Q: What does ML-DFT-HSE06 give for V4Rh5As5 (P2_1/m, No. 11)?
A: The predicted band-gap energy is 0.00 eV.

Task: estimate the ML-DFT-HSE06 result for SrTa4O8 (Pmm2, No. 25).
Answer: predicted band-gap energy 0.08 eV